# Estimates from a network trained on simulations for known or invented materials (not first-principles results)

With ML-BEEF-vdW, on RPBE's structures, we obtain for hexagonal KPd3Si(11-20) (P6/mmm) a BEEF-vdW adsorption energy of CO of -1.5 eV.
With ML-r2SCAN meta-GGA, we obtain for HfTi7Ir8 (I4mm) a predicted bandgap of 0.0 eV.
With ML-HSE06 hybrid DFT, we obtain for a chlorine-on-selenium substitution in monoclinic Ba2La2Se5 (P21/c) (remark: further charges may be stable) an ε(0/+1) − Ev of 2.3 eV.
Calculations on R-3m Ca2AsI (10-14)/Fm-3m lithium oxide (111) with ML-r2SCAN+rVV10 with HSE06 band edges yield a valence band offset ΔEv (positive if lower in Li2O) of 2.2 eV.
Calculations on monoclinic Hf2Zr2Ta3(010) (C2/c) with ML-r2SCAN meta-GGA yield a work function φ of 4.1 eV.
With ML-r2SCAN meta-GGA, we obtain for orthorhombic Zr3Zn2SiGe (P212121) a plasma frequency of 2.2 eV.
Calculations on the (102) surface of Sr3PbO4 (Pmn21) (from the bulk band edges) with ML-r2SCAN meta-GGA yield an ionization energy of 3.7 eV.
With ML-HSE06 hybrid DFT, we obtain for amorphous As23Sb23Ge8Te27S19 (remark: a learned potential made the glass) a predicted band gap (tail states excluded) of 1.5 eV.
With ML-r2SCAN+rVV10, we obtain for a Fm-3m zirconia (111)/R-3 zinc metagermanate (0001) junction (remark: this method failed a lab check) an interface separation energy of 0.8 J/m².
With ML-r2SCAN meta-GGA, we obtain for a neutral missing uranium atom in monoclinic U3As (P21/m) (U-rich conditions) a formation energy of 1.4 eV.
With ML-r2SCAN+rVV10, we obtain for Cmc21 Bi2GeO5(110) on Pca21 ZrO2(110), fit 2 (remark: this method failed a lab check) an interface separation energy of 1.8 J/m².
With ML-r2SCAN meta-GGA, we obtain for the Al host with Te solute at T = 550 K a Gibbs free energy of grain boundary segregation of -1.1 eV.
Calculations on orthorhombic Na2CdTiF8 (Cmmm) with ML-r2SCAN meta-GGA yield a formation energy from the elements of -3.2 eV/atom.
Calculations on tetragonal Sr3InSe4Cl(112) (I4/mcm) with ML-r2SCAN meta-GGA yield a surface energy σ of 0.4 J/m².
Calculations on triclinic Be4Al2O7 (P-1) with ML-r2SCAN meta-GGA yield a hole effective mass mh* of 3 m0.
With ML-r2SCAN meta-GGA, we obtain for a dilute Cu dopant in cubic Pt (Fm-3m) a solution energy relative to the elemental solute of -0.4 eV.
Calculations on tetragonal SrNi2As2 (I4/mmm) with ML-r2SCAN meta-GGA yield an intrinsic resistivity at 300 K of 39 μΩ·cm.
Calculations on a Pnna bismuth tantalate (110)/P-3m1 CaCd2P2 (0001) junction with ML-r2SCAN+rVV10 (remark: this method failed a lab check) yield an interface separation energy of 0.7 J/m².
With ML-r2SCAN+U, we obtain for tetragonal MgMn4Fe2F16 (I-4m2) a bulk modulus K of 98 GPa.
Calculations on orthorhombic Fr2NiP2 (Cmcm) with ML-r2SCAN+rVV10 yield a shear modulus G of 11 GPa.
With ML-DD-r2SCANH, we obtain for triclinic K2Si4O9 (P-1) a predicted bandgap of 9.2 eV.
With ML-r2SCAN+U, we obtain for BaMgAuO4 (R-3) a predicted bandgap of 0.4 eV.
With ML-r2SCAN meta-GGA, we obtain for rhombohedral CaMgIrPt2Au (R3m) a predicted bandgap of 0.0 eV.
Calculations on an Al0.5Y0.5O0.33N0.78 gate dielectric on silicon with ML-r2SCAN with hybrid band edges (remark: a learned potential made the glass; this method failed a lab check) yield a conduction band offset ΔEc (positive if lower in Si) of 1.0 eV.